Machine-learning estimates, not calculations

## hexagonal Hf(0001)/tetragonal Ca3BN3(110) interface
ML-predicted r2SCAN+rVV10 results
remark: this method failed a lab check: work of separation
separation work: 2.05 J/m2

## body-centered tetragonal In(101)/rhombohedral Ba2NF(10-14) interface
ML-predicted r2SCAN+rVV10 results
remark: this method failed a lab check: work of separation
separation work: 1.04 J/m2

## cubic NiAl(110)/TiO2(100) [P42/mnm] interface
ML-predicted r2SCAN+rVV10 results
remark: this method failed a lab check: work of separation
separation work: 0.8 J/m2

## tetragonal V3B2(201)/cubic ZrN(100) interface
ML-predicted r2SCAN+rVV10 results
separation work: 2.99 J/m2

## fcc Ni(100)/D0a TaNi3(001) interface
ML-predicted r2SCAN+rVV10 results
separation work: 4.67 J/m2

## orthorhombic Sr2Ge(100)/cubic BaTe(100) interface
ML-predicted r2SCAN+rVV10 results
separation work: 0.72 J/m2

## fcc Rh(111)/CrB-type TaB(111) interface
ML-predicted r2SCAN+rVV10 results
separation work: 5.39 J/m2

## tetragonal Mo2B(101)/fcc Pd(111) interface
ML-predicted r2SCAN+rVV10 results
separation work: 4.65 J/m2

## orthorhombic PdGe(111)/rhombohedral HgIn(10-14) interface
ML-predicted r2SCAN+rVV10 results
separation work: 1.92 J/m2

## orthorhombic PdSi(101)/orthorhombic Sr2Sn(001) interface
ML-predicted r2SCAN+rVV10 results
remark: this method failed a lab check: work of separation
separation work: 1.67 J/m2

## I4/mcm Hf2Si(001) on Ccce AuSn4(010)
ML-predicted r2SCAN+rVV10 results
separation work: 3.19 J/m2

## mullite-type Bi2Al4O9(001)/cubic MgSe(100) interface
ML-predicted r2SCAN+rVV10 results
separation work: 0.72 J/m2

## cubic ZrN(100)/orthorhombic BaCl2(100) interface
ML-predicted r2SCAN+rVV10 results
remark: this method failed a lab check: work of separation
separation work: 0.59 J/m2

## cubic YP(100)/orthorhombic Nb3B4(001) interface
ML-predicted r2SCAN+rVV10 results
separation work: 2.37 J/m2

## tetragonal Zr9S2(001)/cubic CsHgF3(100) interface
ML-predicted r2SCAN+rVV10 results
remark: this method failed a lab check: work of separation
separation work: 5.47 J/m2

## P6/mmm MgB2(10-11) on P-3m1 CaCd2Sb2(01-11)
ML-predicted r2SCAN+rVV10 results
remark: this method failed a lab check: work of separation
separation work: 1.16 J/m2

## tetragonal TaAs(101)/cubic Mo3Ge(111) interface
ML-predicted r2SCAN+rVV10 results
separation work: 3.86 J/m2

## cubic BaO(100)/cubic RbBr(110) interface
ML-predicted r2SCAN+rVV10 results
separation work: 0.27 J/m2

## rhombohedral RbLuS2(10-14)/γ-AgI(111)B interface
ML-predicted r2SCAN+rVV10 results
separation work: 0.34 J/m2

## Pm-3m Cu3Au(111) on Fm-3m Ca(111)
ML-predicted r2SCAN+rVV10 results
separation work: 2.34 J/m2

## Pnma Ir2Si(001) on R-3m B6As(01-12)
ML-predicted r2SCAN+rVV10 results
remark: this method failed a lab check: work of separation
separation work: 3.05 J/m2

## R-3m MgCN2(11-20) on P2/c YTaO4(010)
ML-predicted r2SCAN+rVV10 results
separation work: 1.09 J/m2

## hexagonal MoC(11-20)/β′-TaRu(101) interface
ML-predicted r2SCAN+rVV10 results
separation work: 4.65 J/m2

## Ta(110)/TiSi-terminated Ti5Si3(10−11)
ML-predicted r2SCAN+rVV10 results
remark: this method has passed no lab check, and failed one on pairs that react
ideal work of separation (W_sep): 4 J/m2

## cubic TbHg(100)/orthorhombic V6Si5(010) interface
ML-predicted r2SCAN+rVV10 results
separation work: 3.37 J/m2

## I4/mmm TiAl3(112) on Fdd2 TiP2S6(100)
ML-predicted r2SCAN+rVV10 results
remark: this method failed a lab check: work of separation
separation work: 1.09 J/m2

## cubic ScSb(100)/fcc Al(111) interface
ML-predicted r2SCAN+rVV10 results
separation work: 1.08 J/m2

## Pnnm CuSe2(101) on Fd-3m Ge(100)
ML-predicted r2SCAN+rVV10 results
remark: this method failed a lab check: work of separation
separation work: 1.22 J/m2

## MAX-phase Zr2InN(0001)/C15 NdPt2(111) interface
ML-predicted r2SCAN+rVV10 results
separation work: 3.51 J/m2

## Cmcm ZrGe2(010) on Pm-3m KTaO3(110)
ML-predicted r2SCAN+rVV10 results
remark: this method failed a lab check: work of separation
separation work: 1.7 J/m2

## orthorhombic Ti3B4(001)/rhombohedral RbLaO2(0001) interface
ML-predicted r2SCAN+rVV10 results
remark: this method failed a lab check: work of separation
separation work: 0.26 J/m2

## Imma Zn2SnO4(010) [spinel (110)] on Pnma LaYO3(100)
ML-predicted r2SCAN+rVV10 results
separation work: 2.2 J/m2